# Learned estimates of DFT results for materials that may not exist

Q: What does ML-r2SCAN give for Zn–W–Al–B–O glass (24.9 at.% Zn, 8 at.% W, 3.6 at.% Al, 3.6 at.% B and 59.8 at.% O) (remark: a learned potential made the glass)?
A: The low-frequency dielectric constant is 11.7.

Q: What does ML-r2SCAN give for GaGeSe glass (atomic ratio Ga:Ge:Se = 37:40:23) (remark: a learned potential made the glass)?
A: The low-frequency dielectric constant is 18.2.

Q: What does ML-r2SCAN give for La–Te–Ti–O glass (24.3 at.% La, 7.9 at.% Te, 5.2 at.% Ti and 62.6 at.% O) (remark: a learned potential made the glass)?
A: The low-frequency dielectric constant is 21.7.

Q: What does ML-r2SCAN give for Sn–Bi–La–Zn–O glass (24.1 at.% Sn, 7.4 at.% Bi, 2.5 at.% La, 1.4 at.% Zn and 64.5 at.% O) (remark: a learned potential made the glass)?
A: The low-frequency dielectric constant is 17.4.

Q: What does ML-r2SCAN give for Si–Sn–O–N glass (26.5 at.% Si, 11.3 at.% Sn, 35.5 at.% O and 26.7 at.% N) (remark: a learned potential made the glass)?
A: The low-frequency dielectric constant is 10.2.

Q: What does ML-r2SCAN give for Ge–Pb–Hf–Si–O glass (12.1 at.% Ge, 10.3 at.% Pb, 9.9 at.% Hf, 4.4 at.% Si and 63.2 at.% O) (remark: a learned potential made the glass)?
A: The low-frequency dielectric constant is 13.1.

Task: estimate the ML-r2SCAN result for amorphous La56Ta23Fe21 oxide (remark: a learned potential made the glass).
Answer: low-frequency dielectric constant 22.1

Task: estimate the ML-r2SCAN result for amorphous Ta45Ti28Ga27 oxide (remark: a learned potential made the glass).
Answer: low-frequency dielectric constant 17.8

Task: estimate the ML-r2SCAN result for Al–Si–Sr–O glass (22.4 at.% Al, 11.6 at.% Si, 4.6 at.% Sr and 61.4 at.% O) (remark: a learned potential made the glass).
Answer: low-frequency dielectric constant 7.33

Task: estimate the ML-r2SCAN result for Nb–La–O glass (26.5 at.% Nb, 2.9 at.% La and 70.6 at.% O) (remark: a learned potential made the glass).
Answer: low-frequency dielectric constant 24.0

Q: What does ML-r2SCAN give for Si–Ge–O glass (29.3 at.% Si, 4 at.% Ge and 66.7 at.% O) (remark: a learned potential made the glass)?
A: The low-frequency dielectric constant is 3.96.

Q: What does ML-r2SCAN give for Y–Si–Al–O–N glass (22.5 at.% Y, 14.7 at.% Si, 3.7 at.% Al, 40.2 at.% O and 18.9 at.% N) (remark: a learned potential made the glass)?
A: The low-frequency dielectric constant is 14.5.

Q: What does ML-r2SCAN give for amorphous H54C17Si13O16 at 2.289 g/cm³ (remark: a learned potential made the glass)?
A: The low-frequency dielectric constant is 5.30.

Q: What does ML-r2SCAN give for amorphous Si71Zr29 oxide (remark: a learned potential made the glass)?
A: The low-frequency dielectric constant is 6.64.

Task: estimate the ML-r2SCAN result for amorphous Si53Ge19Se28 (remark: a learned potential made the glass).
Answer: low-frequency dielectric constant 13.1

Task: estimate the ML-r2SCAN result for amorphous Ge31Ta55Se14 (remark: a learned potential made the glass).
Answer: low-frequency dielectric constant 18.6

Task: estimate the ML-r2SCAN result for Ga–Ge–Hf–Zn–O glass (13.5 at.% Ga, 10.5 at.% Ge, 7.9 at.% Hf, 5.6 at.% Zn and 62.5 at.% O) (remark: a learned potential made the glass).
Answer: low-frequency dielectric constant 12.1

Task: estimate the ML-r2SCAN result for Ge–Al–B–Hf–O glass (12.3 at.% Ge, 10.5 at.% Al, 6.9 at.% B, 6.5 at.% Hf and 63.8 at.% O) (remark: a learned potential made the glass).
Answer: low-frequency dielectric constant 8.7

Q: What does ML-r2SCAN give for GeAsSbTe glass (atomic ratio Ge:As:Sb:Te = 28:22:14:36) (remark: a learned potential made the glass)?
A: The low-frequency dielectric constant is 28.6.

Q: What does ML-r2SCAN give for GeTeSe glass (atomic ratio Ge:Te:Se = 39:53:8) (remark: a learned potential made the glass)?
A: The low-frequency dielectric constant is 26.3.

Q: What does ML-r2SCAN give for Al–Hf–O glass (32.1 at.% Al, 6.6 at.% Hf and 61.3 at.% O) (remark: a learned potential made the glass)?
A: The low-frequency dielectric constant is 10.3.

Task: estimate the ML-r2SCAN result for TaSnSiS glass (atomic ratio Ta:Sn:Si:S = 62:11:17:10) (remark: a learned potential made the glass).
Answer: low-frequency dielectric constant 19.4

Task: estimate the ML-r2SCAN result for Ga–In–Si–O glass (17.6 at.% Ga, 12.3 at.% In, 8.4 at.% Si and 61.7 at.% O) (remark: a learned potential made the glass).
Answer: low-frequency dielectric constant 10.8

Task: estimate the ML-r2SCAN result for B–Y–Zn–O glass (18.2 at.% B, 16.1 at.% Y, 7 at.% Zn and 58.6 at.% O) (remark: a learned potential made the glass).
Answer: low-frequency dielectric constant 11.6